KAuO2(010)/Ca2AsI(0001)
functional: ML-r2SCAN+rVV10 with HSE06 band edges
valence band discontinuity ΔEv (positive if higher in the film): 0.49 eV

ZnFe2O4(100)/NaMgF3(101)
functional: ML-r2SCAN+rVV10 with HSE06 band edges
valence band discontinuity ΔEv (positive if higher in the film): 2.96 eV

Rb2S(111)/Bi2Se3(0001)
functional: ML-r2SCAN+rVV10 with HSE06 band edges
valence band discontinuity ΔEv (positive if higher in the film): 0.80 eV

Cu2GeSe3(010)/AlAs(110)
functional: ML-r2SCAN+rVV10 with HSE06 band edges
valence band discontinuity ΔEv (positive if higher in the film): 0.70 eV

BaCl2(101)/CaPtO3(110)
functional: ML-r2SCAN+rVV10 with HSE06 band edges
valence band discontinuity ΔEv (positive if higher in the film): -1.70 eV

F-43m AlSb(110) on R-3m Cs2O(10-14)
functional: ML-r2SCAN+rVV10 with HSE06 band edges
valence band discontinuity ΔEv (positive if higher in the film): 0.22 eV

HfPdSn(100)/Sb2S3(100)
functional: ML-r2SCAN+rVV10 with HSE06 band edges
valence band discontinuity ΔEv (positive if higher in the film): 0.85 eV

LaSeF(0001)/SrCN2(11-20)
functional: ML-r2SCAN+rVV10 with HSE06 band edges
valence band discontinuity ΔEv (positive if higher in the film): 0.51 eV

trigonal La2O3(0001)/CuInSe2(110)
functional: ML-r2SCAN+rVV10 with HSE06 band edges
valence band discontinuity ΔEv (positive if higher in the film): -1.97 eV

AlInN2(100) [wurtzite (11-20)]/Sr3P4(100), fit 3
functional: ML-r2SCAN+rVV10 with HSE06 band edges
valence band discontinuity ΔEv (positive if higher in the film): -1.27 eV

F-43m GaAs(110) on Cmcm AgCuS(110), fit 2
functional: ML-r2SCAN+rVV10 with HSE06 band edges
valence band discontinuity ΔEv (positive if higher in the film): 0.01 eV

ScAl3N4(010) [wurtzite (11-20)]/MgO(100)
functional: ML-r2SCAN+rVV10 with HSE06 band edges
valence band discontinuity ΔEv (positive if higher in the film): 1.47 eV

P63/mmc WSe2(0001) on P-3m1 MgO2H2(0001)
functional: ML-r2SCAN+rVV10 with HSE06 band edges
valence band discontinuity ΔEv (positive if higher in the film): 0.68 eV

CaCrO4(101)/LiBr(110), fit 2
functional: ML-r2SCAN+rVV10 with HSE06 band edges
valence band discontinuity ΔEv (positive if higher in the film): -1.72 eV

Pnna GeAsSe(001) on I4122 CdAs2(100), fit 2
functional: ML-r2SCAN+rVV10 with HSE06 band edges
valence band discontinuity ΔEv (positive if higher in the film): -1.29 eV

InP(111)A/hexagonal MoTe2(0001)
functional: ML-r2SCAN+rVV10 with HSE06 band edges
valence band discontinuity ΔEv (positive if higher in the film): 0.39 eV

CuInO2(01-12)/WS2(0001)
functional: ML-r2SCAN+rVV10 with HSE06 band edges
valence band discontinuity ΔEv (positive if higher in the film): -0.03 eV

AlGa3N4(010) [wurtzite (11-20)]/YScO3(100)
functional: ML-r2SCAN+rVV10 with HSE06 band edges
valence band discontinuity ΔEv (positive if higher in the film): 1.45 eV

Bi2Se3(0001)/CsCl(100)
functional: ML-r2SCAN+rVV10 with HSE06 band edges
valence band discontinuity ΔEv (positive if higher in the film): 1.26 eV

SnTe(100)/Ca2SnO4(010)
functional: ML-r2SCAN+rVV10 with HSE06 band edges
valence band discontinuity ΔEv (positive if higher in the film): 3.74 eV

InBr(010)/Cu3NbSe4(110)
functional: ML-r2SCAN+rVV10 with HSE06 band edges
valence band discontinuity ΔEv (positive if higher in the film): 0.41 eV

6H SiC(10-10)/hexagonal CdSe(10-10)
functional: ML-r2SCAN+rVV10 with HSE06 band edges
valence band discontinuity ΔEv (positive if higher in the film): -0.32 eV

Ca3WO6(010)/CaCrO4(101)
functional: ML-r2SCAN+rVV10 with HSE06 band edges
valence band discontinuity ΔEv (positive if higher in the film): 1.03 eV

BiOCl(001)/rhombohedral Al2O3(0001)
functional: ML-r2SCAN+rVV10 with HSE06 band edges
valence band discontinuity ΔEv (positive if higher in the film): -1.42 eV

I4/m Ba2CaWO6(112) on F-43m BeS(110)
functional: ML-r2SCAN+rVV10 with HSE06 band edges
valence band discontinuity ΔEv (positive if higher in the film): -1.68 eV

BaZrN2(001)/GaSb(100), fit 2
functional: ML-r2SCAN+rVV10 with HSE06 band edges
valence band discontinuity ΔEv (positive if higher in the film): -1.17 eV

hexagonal BN(0001)/GaAs(111)A, fit 3
functional: ML-r2SCAN+rVV10 with HSE06 band edges
valence band discontinuity ΔEv (positive if higher in the film): -2.48 eV

I41/amd NbBO4(110) on F-43m InP(110)
functional: ML-r2SCAN+rVV10 with HSE06 band edges
valence band discontinuity ΔEv (positive if higher in the film): -2.93 eV

I41/amd LuVO4(100) on P-4m2 CdZnTe2(100) [zincblende (110)]
functional: ML-r2SCAN+rVV10 with HSE06 band edges
valence band discontinuity ΔEv (positive if higher in the film): -3.57 eV

cubic GaN(110)/SrSnO3(001)
functional: ML-r2SCAN+rVV10 with HSE06 band edges
valence band discontinuity ΔEv (positive if higher in the film): 1.75 eV

P-3m1 Pr2O2S(01-11) on R-3c Al2O3(01-12)
functional: ML-r2SCAN+rVV10 with HSE06 band edges
remark: 4f levels left out
valence band discontinuity ΔEv (positive if higher in the film): 1.52 eV

GaP(111)B/hexagonal MoTe2(0001)
functional: ML-r2SCAN+rVV10 with HSE06 band edges
valence band discontinuity ΔEv (positive if higher in the film): 0.47 eV